{"compound": "trigonal Se", "space_group": "P3_121, trigonal", "system": "point defect H(i)", "method": "ML-hybrid DFT (HSE06)", "remark": "further charges may be stable", "(0/+) thermodynamic transition level above the valence band edge [eV]": 0.7}